ML-r²SCAN predicts that Y6Ni3Ag3Sn2Ge2Ir2 (P-6) has an interband ε2 (0.75 eV) of 35.1. ML-r²SCAN predicts that CaBa3Pd (Cmmm, orthorhombic) has a permittivity at 633 nm (ε1) of -5.9.